According to ML-r²SCAN, the hexagonal LaMg5Ni2Ge4Rh6 (10-10) surface [P-6m2] has a work function of 3.80 eV.
According to ML-r²SCAN, the hexagonal Ta3Mn2C12 (0001) surface [P6/mmm] has a work function of 4.59 eV.